Surrogate-model predictions

- diamond cubic elemental silicon, (Cl<sub>i</sub>–Na<sub>i</sub>) defect complex: ML-HSE06 hybrid DFT complex binding energy for neutral pair from neutral constituents (positive if bound) 0.6 eV
- 2H-molybdenum(IV) sulfide, (Ga<sub>Mo</sub>–Re<sub>Mo</sub>) defect complex: ML-estimated HSE06 hybrid DFT complex binding energy for (Ga<sub>Mo</sub>–Re<sub>Mo</sub>)<sup>0</sup> from Ga<sub>Mo</sub><sup>-</sup> + Re<sub>Mo</sub><sup>+</sup> (positive if bound) 0.44 eV
- hexagonal gallium(III) nitride, (Sb<sub>Ga</sub>–Ga<sub>i</sub>) defect complex: estimated HSE06 hybrid DFT (remark: shallow levels aren't counted) transition level ε(+/2+) measured from the VBM 2.7 eV
- sinoite (disilicon dinitride oxide), (Mo<sub>Si</sub>–Sn<sub>Si</sub>) defect complex: surrogate HSE06 hybrid DFT complex binding energy for (Mo<sub>Si</sub>–Sn<sub>Si</sub>)<sup>-</sup> from Mo<sub>Si</sub><sup>-</sup> + Sn<sub>Si</sub><sup>0</sup> (positive if bound) 0.29 eV
- cubic zinc(II) sulfide, (Ca<sub>Zn</sub>–Hf<sub>Zn</sub>) defect complex: ML-predicted HSE06 hybrid DFT (remark: shallow levels aren't counted) transition level ε(+/2+) measured from the VBM 2.48 eV
- ZnSe (space group F-43m), Ti migration by the vacancy mechanism, zinc-blende, on Zn's site, paired with a vacancy of Zn, charge 0: ML-predicted r2SCAN meta-GGA migration barrier 1.53 eV
- HfZrO4 (space group Pc), Be on Zr's site next to Na on Hf's site, an ordered alloy: ML-estimated HSE06 hybrid DFT complex binding energy for (Be<sub>Zr</sub>–Na<sub>Hf</sub>)<sup>0</sup> from Be<sub>Zr</sub><sup>0</sup> + Na<sub>Hf</sub><sup>0</sup> (positive if bound) 1.86 eV
- 4H-SiC (space group P63mc), Cl on C's site next to Sc on Si's site: estimated HSE06 hybrid DFT complex binding energy for (Cl<sub>C</sub>–Sc<sub>Si</sub>)<sup>+</sup> from Cl<sub>C</sub><sup>2+</sup> + Sc<sub>Si</sub><sup>-</sup> (positive if bound) 1.81 eV